At the ML-r2SCAN level, Y6VCoMo3 (R-3m) shows a ρ(300 K) of 115 micro-ohm cm.
According to ML-r2SCAN, the TiAl3/O-terminated diamond(111) interface has an interface energy E_int of -6.04 J/m².
According to an ML model of a dielectric-dependent hybrid + spin-orbit coupling, the SrTi0.25Zr0.75O3/PbHfO3 interface, strained to BiAl0.5Y0.5O3 (001) (remark: this method failed a lab check) has a valence band step from PbHfO3 to SrZr0.75Ti0.25O3 of -1.15 eV.
According to ML-r2SCAN+rVV10, CsRb3Na16Br20 (Pc) has an average electron effective mass of 0.38 mₑ.
According to ML-r2SCAN+rVV10, SiO2(100) [I-42d]/SiC(110) [F-43m] (remark: this method failed a lab check) has a work of separation per unit area of 2.85 J/m².
According to ML-r2SCAN+rVV10, amorphous arsenic-tellurium-selenium (16 at.% As, 27 at.% Te and 57 at.% Se) (remark: a learned potential made the glass) has a gravimetric density of 4.81 g cm⁻³.
According to ML-r2SCAN, Hf2NiP2 (P6_3/mmc) has a plasma frequency of 2.53 eV.
At the ML-HSE06 level, amorphous Mg39.4Al11.8O32.2N16.6 (remark: a learned potential made the glass) shows an estimated Eg including tail states of 3.05 eV.
At the ML-HSE06 level, CaCrMn2N4 (Cmcm) shows an estimated E_gap of 0.58 eV.
According to ML-r2SCAN, LuCoSb (F-43m) has a plasma frequency of 3.05 eV.
According to ML-r2SCAN, CrB2 (P6/mmm) has an E_f of -0.35 eV atom⁻¹.
At the ML-r2SCAN with HSE06's shift level, amorphous chromium-antimony-tellurium (16 at.% Cr, 21 at.% Sb and 63 at.% Te) (remark: a learned potential made the glass; this method failed a lab check) shows an estimated band gap energy by the Tauc method of 0.74 eV.